Hf₂Ga₃ on top of 6H-SiC(0001) was studied in ML-r2SCAN, where its interfacial energy σ equals 1.7 J m-2.

NbPt₂ on top of ZnSe(110) was studied in ML-r2SCAN, where its interfacial energy σ equals 1.4 J m-2.

Zr₅Te₄ on top of InGaAs₂(001) was studied in ML-r2SCAN, where its interfacial energy σ equals 0.1 J m-2.

TiNi on top of CdZnTe₂(110) was studied in ML-r2SCAN, where its interfacial energy σ equals 0.6 J m-2.

Ti₃AlC₂ on top of CdSe(101̄0) was studied in ML-r2SCAN, where its interfacial energy σ equals -1.4 J m-2.

WRh₃ on top of Ge(110) was studied in ML-r2SCAN, where its interfacial energy σ equals 0.3 J m-2.

Within ML-r2SCAN, ScPd₃ on top of CdS(101̄0) is found to have an interfacial energy σ of 0.1 J m-2.

AuPb2 on AlGaN2(0001) was studied in ML-r2SCAN, where its interfacial energy σ equals 1.5 J m-2.

VSi2 on InP(110) was studied in ML-r2SCAN, where its interfacial energy σ equals 1.6 J m-2.

Hf on top of GaN(0001) was studied in ML-r2SCAN, where its interfacial energy σ equals -3.6 J m-2.

Within ML-r2SCAN, Tb on top of 4H-SiC(0001) is found to have an interfacial energy σ of 0.7 J m-2.

Au₅Sn on top of CdSe(0001) was studied in ML-r2SCAN, where its interfacial energy σ equals 0.2 J m-2.

Within ML-r2SCAN, YPt3 on AlGaSb2(001) is found to have an interfacial energy σ of -0.1 J m-2.

Within ML-r2SCAN, CuGa₂ on top of InAlAs₂(110) is found to have an interfacial energy σ of 0.6 J m-2.

Within ML-r2SCAN, Ag₃Sn on top of AlGaN₂(0001̄) is found to have an interfacial energy σ of 1.8 J m-2.

Within ML-r2SCAN, ScCo₂ on top of InAlAs₂(110) is found to have an interfacial energy σ of 0.4 J m-2.

Within ML-r2SCAN, CoSb on top of Si(110), with Er segregation is found to have an interfacial energy σ of 0.1 J m-2.

Pt3Si on β-Ga2O3(-201) was studied in ML-r2SCAN, where its interfacial energy σ equals 1.0 J m-2.

Ti₅Si₃ on top of InP(110) was studied in ML-r2SCAN, where its interfacial energy σ equals 0.3 J m-2.

Ti3Sb on BP(001) was studied in ML-r2SCAN, where its interfacial energy σ equals 0.6 J m-2.

Within ML-r2SCAN, Ti₂Pd₃ on top of Si(111) is found to have an interfacial energy σ of -0.2 J m-2.

Within ML-r2SCAN, TaPt₃ on top of Ge(111) is found to have an interfacial energy σ of 0.7 J m-2.

Within ML-r2SCAN, PdZn on top of 4H-SiC(0001) is found to have an interfacial energy σ of 1.7 J m-2.

YH2 on InGaP2(001) was studied in ML-r2SCAN, where its interfacial energy σ equals -0.7 J m-2.